Calculated results with some random noise added

| formula | space group | case | functional | remark | result |
|---|---|---|---|---|---|
| 4H-SiC | - | B occupying one Si site directly beside C on the Si sublattice | approximate HSE06 | - | binding energy of the complex formed via B_Si(0) + C_Si(0) → B_Si–C_Si(0) 0.81 eV |
| wurtzite ZnO | - | Cl_O-V_Zn complex | approximate HSE06 | - | binding energy in the neutral charge state 3.4 eV |
| monoclinic HfO2 | - | single Nb atom replacing Hf with one F atom in an interstitial position as its nearest neighbour | approximate HSE06 | Nb_Hf–F_i can rearrange into a lower defect; the host may rearrange around F_i(0); F_i can rearrange into a lower defect | binding energy (positive if they attract) (between neutral defects) 2.89 eV |
| diamond | - | magnesium replacing a carbon atom next to oxygen substituting for carbon | approximate HSE06 | - | complex binding energy for total charge -1 6 eV |
| ZrSiO4 | I41/amd | interstitial F diffusion, zircon-type, charge -1 | approximate HSE06 | - | migration energy (along [0 0 1]) 0.19 eV |
| sapphire (Al2O3) | - | complex of calcium replacing an aluminum atom and an yttrium atom occupying an aluminum site | approximate HSE06 | - | binding energy with pair and constituents neutral 0.39 eV |
| monoclinic ZrO2 | P21/c | Ga replacing a Zr atom next to Hf substituting for Zr | approximate HSE06 | - | neutral complex dissociation energy -0.18 eV |
| α-quartz SiO2 | - | complex of C replacing a Si atom and a Zr atom occupying a Si site | approximate HSE06 | - | binding energy for C_Si(0) + Zr_Si(-1) → C_Si–Zr_Si(-1) 2.15 eV |
| α-GaN | - | nearest-neighbour configuration of the As_N substitutional defect and substitutional C on the N site | approximate HSE06 | the host may rearrange around C_N(+3) | equilibrium binding energy at the valence band's top 1.02 eV |
| diamond cubic Si | - | Au_Si-Bi_Si complex | approximate HSE06 | - | binding energy with pair and constituents neutral 1.35 eV |
| Hf0.5Zr0.5O2 in hafnia's polar orthorhombic form, with Hf and Zr in alternate (001) planes | - | substitutional Sr on the Hf sublattice | approximate HSE06 | the host may rearrange around Sr_Hf(+1) | E_C − ε(+1/0) 5.3 eV |
| zircon-type HfSiO4 | - | complex of a vacancy left by a missing Hf atom and the P-on-Si substitution at nearest-neighbour separation | approximate HSE06 | the host may rearrange around P_Si–v_Hf(+1); P_Si–v_Hf can rearrange into a lower defect | transition level above valence band (+1/-1) 1.13 eV |
| AlN | - | Au_int in the +1 charge state, wurtzite | approximate r2SCAN | - | activation energy for migration (within the (0 0 1) plane) 1.59 eV |
| α-Ge | - | aluminum on the germanium site paired with substitutional arsenic on the germanium sublattice | approximate HSE06 | - | binding energy (positive if they attract) (Fermi level at the valence band's top) 0.62 eV |
| Ga2O3 | - | K_int [+1], β-phase | approximate r2SCAN | - | hopping barrier for long-range diffusion (along [0 1 0]) 0.3 eV |
| GeO2 | P3121 | Co migration by the interstitial mechanism, α-quartz, charge +2, unpaired electrons: 3 | approximate HSE06 | - | energy barrier for diffusion (excluding formation) (along [0 0 1]) 0.23 eV |
| YOF | R-3m | Pt interstitial in the +2 charge state, rhombohedral | approximate r2SCAN | In r2SCAN the search met a form with two or more host atoms on other elements' sites, 2.5 eV under the path's top; The r2SCAN search in 96 sites also met a path whose top is at only about 2.0 eV | migration energy (within the (0 0 1) plane) 2.81 eV |
| zinc-blende GaAs | - | -2 state of the Si_Ga-V_Ga pair | approximate r2SCAN | - | long-range migration barrier (in all three dimensions) 1.85 eV |
| bixbyite Y2O3 | - | N_O–V_O pair, q = +1 | approximate r2SCAN | - | migration enthalpy (in all three dimensions) 1.59 eV |